These calculated values have been blurred a little, so none is exact.

For Ru-vacancy-assisted migration of Ru-site Al in ruthenium metal (Ru) (P6₃/mmc, hcp), we find the approximate r²SCAN Ea for diffusion to be 5.1 eV.
In approximate HSE06 + spin-orbit coupling, the Ec(In₀.₃₇₅Ga₀.₆₂₅P) - Ec(GaAs₀.₅₆₂₅P₀.₄₃₇₅) associated with the GaAs₁₋ₓPₓ (x = 0.4375)–InₓGa₁₋ₓP (x = 0.375) heterointerface, pseudomorphic on GaAs(001) is about 0.15 eV.
The approximate r2SCAN+rVV10 with HSE06 band edges data give the Ev(WSTe) - Ev(In₂Se₃-oct) for the In2Se3-oct/WSTe vdW heterojunction (remark: unreliable, as it has next to no gap; this method failed a lab check: barrier for holes) as 1.02 eV.
The interfacial work of separation obtained with approximate r2SCAN+rVV10 for orthorhombic Sr₃Sn₂O₇(100) on top of orthorhombic perovskite BaTiO₃(100) is about 2.91 J m⁻².
The approximate HSE prediction for the substitutional impurity energy in the bulk of the germanium, referenced to the principal interfacial site of the Ge/Si(001) heterostructure with an interfacial Ge or Si atom replaced by N (incorporated dose: 1.69x10^14 at/cm2) (remark: another sort of site lies lower) is 0.51 eV.
Approximate r²SCAN | largely disordered MoSr/HfO₂, with 7 interfacial O atoms per nm² (remark: a learned potential made the glass) | unrelaxed work of separation | 2.95 J m⁻²
